Surrogate-model predictions

| formula | theory | remark | work of separation [J/m²] |
|---|---|---|---|
| tetragonal Sn (110) on orthorhombic Rh2S3 (010) | ML-predicted r²SCAN+rVV10 | this method failed a lab check: work of separation | 1.5 |
| P63/mmc PdTe(10-10) on I-42d CuAlSe2(101) | ML-predicted r²SCAN+rVV10 | this method failed a lab check: work of separation | 0.5 |
| cubic AuZn (110) on TiO2 (101) (I41/amd) | ML-predicted r²SCAN+rVV10 | this method failed a lab check: work of separation | 0.8 |
| Cr (110) coating on B-terminated Mo2B (001) (CuAl2 structure) | ML-predicted r²SCAN+rVV10 | this method has passed no lab check, and failed one on pairs that react | 4.9 |
| P42/nmc ZrO2(100) on P-3m1 CaZn2As2(0001) | ML-predicted r²SCAN+rVV10 | - | 1.2 |
| cubic Au (111) on monoclinic TaAs2 (10-1) | ML-predicted r²SCAN+rVV10 | - | 1.4 |
| rhombohedral LaAlO3 (10-14) on cubic Rb3AuO (100) | ML-predicted r²SCAN+rVV10 | - | 0.9 |
| orthorhombic LaLuO3 (100) on tetragonal CuBSe2 (101) | ML-predicted r²SCAN+rVV10 | - | 1.1 |
| tetragonal CrO2 (110) on trigonal CaCd2P2 (10-11) | ML-predicted r²SCAN+rVV10 | this method failed a lab check: work of separation | 1.1 |
| tetragonal AlInAs2 (100) [zincblende (110)] on cubic BaSnO3 (100) | ML-predicted r²SCAN+rVV10 | - | 1.7 |
| orthorhombic HfSi (210) on hexagonal TiB2 (0001) | ML-predicted r²SCAN+rVV10 | - | 4.3 |
| cubic TiC (100) on cubic Na (110) | ML-predicted r²SCAN+rVV10 | - | 1 |
| Co(0001) on V-ended SrVO3(001) (cubic perovskite structure) | ML-predicted r²SCAN+rVV10 | this method has passed no lab check, and failed one on pairs that react | 2 |
| tetragonal Cu2CdGeTe4 (001) on orthorhombic Zn2SnO4 (001) [spinel (100)] | ML-predicted r²SCAN+rVV10 | - | 0.9 |
| tetragonal Zr3Te (110) on cubic RbF (100) | ML-predicted r²SCAN+rVV10 | this method failed a lab check: work of separation | 0.8 |
| I41/amd Mo2N(100) on R-3m RbHoS2(10-14) | ML-predicted r²SCAN+rVV10 | this method failed a lab check: work of separation | 1.2 |
| Mg (0001) coating on WO3 (010) (monoclinic tungsten trioxide structure) | ML-predicted r²SCAN+rVV10 | this method failed a lab check: a work of adhesion's change between two substrates | 1.9 |
| tetragonal NbP (001) on cubic Cu3TaTe4 (110) | ML-predicted r²SCAN+rVV10 | this method failed a lab check: work of separation | 2 |
| hexagonal MgB2 (10-10) on hexagonal ThIr5 (11-21) | ML-predicted r²SCAN+rVV10 | - | 5 |
| hexagonal Nb3Se4 (11-20) on cubic Mo3Ga (100) | ML-predicted r²SCAN+rVV10 | - | 2.1 |
| tetragonal MgF2 (110) on tetragonal K2MgH4 (001) | ML-predicted r²SCAN+rVV10 | - | 0.4 |
| cubic PrCd (100) on tetragonal Pt3Ge (112) | ML-predicted r²SCAN+rVV10 | - | 4 |
| tetragonal NbAs (001) on tetragonal Cu2ZnGeSe4 (103) | ML-predicted r²SCAN+rVV10 | this method failed a lab check: work of separation | 2.6 |
| R-3 Pd20Te7(01-12) on P63/mmc RhTe(10-10) | ML-predicted r²SCAN+rVV10 | - | 1.5 |
| orthorhombic Pd3Te2 (110) on orthorhombic Ag3PSe4 (010) | ML-predicted r²SCAN+rVV10 | this method failed a lab check: work of separation | 0.8 |
| W (100) (Im-3m) on cubic KBr (100) | ML-predicted r²SCAN+rVV10 | this method failed a lab check: work of separation | 0.6 |
| W (110) (Pm-3n) on tetragonal TiAl (110) | ML-predicted r²SCAN+rVV10 | - | 4.3 |
| tetragonal YSi2 (001) on cubic CaF2 (110) | ML-predicted r²SCAN+rVV10 | this method failed a lab check: work of separation | 0.4 |
| cubic TiC (100) on orthorhombic MoP2 (021) | ML-predicted r²SCAN+rVV10 | - | 1.8 |
| Cmce CoGe2(111) on I4/mcm W2B(211) | ML-predicted r²SCAN+rVV10 | - | 3.5 |
| Pd (001) coating on V2O5 (001) (shcherbinaite structure) | ML-predicted r²SCAN+rVV10 | this method failed a lab check: a work of adhesion's change between two substrates | 1 |
| cubic KMgH3 (110) on trigonal Ba3MgNb2O9 (11-20) | ML-predicted r²SCAN+rVV10 | - | 1.5 |